Compound; Space group; Case; Method; Remark; Result
Fr3MnO4; Imm2; -; ML-r2SCAN+U; -; estimated bandgap 2.2 eV
Sc3In4Ge4; I-4m2; (116) surface; ML-r2SCAN meta-GGA; -; specific surface energy 0.7 J/m²
KLiEuTiPO6; Pnma; -; ML-r2SCAN meta-GGA; -; hole effective mass mh* 31 m_0
Sc6In6Si2W4N19; I4/mmm; -; ML-r2SCAN meta-GGA; -; E_form -0.9 eV per atom
La2CuNiO6; R-3; -; ML-r2SCAN+U; -; K0 174 GPa
face-centered cubic zirconium; -; isolated As impurity; ML-r2SCAN meta-GGA; -; enthalpy of solution from the pure element -1.5 eV
GaP/In0.3125Al0.6875As0.625P0.375 on GaAs(001); -; -; ML-HSE06 + SOC; this method failed a lab check; barrier height for holes going from GaP to In0.3125Al0.6875As0.625P0.375 0.2 eV
PdN; P63/mmc; (10-10) face; an ML model of the study of adsorption in HSE06+D4 (starting from r2SCAN's structures); -; energy of adsorption of OH from the D4-corrected HSE06 hybrid functional 0.3 eV
Na2Ge3P3; C2/m; phosphorus-site silicon (SiP), in the growth that favours it most; ML-r2SCAN with HSE06 band edges; further charges may be stable; E_form (EF at midgap) 0.9 eV
Y6PtSe2S3; C2/m; -; ML-r2SCAN meta-GGA; -; plasma energy 2.6 eV
Zr2PdSe6 homobilayer; -; -; ML-r2SCAN+rVV10; this method failed a lab check; W_sep 0.33 J/m²
K6Bi2O; Amm2; (010) face; ML-r2SCAN+rVV10; -; specific surface energy 0.3 J/m²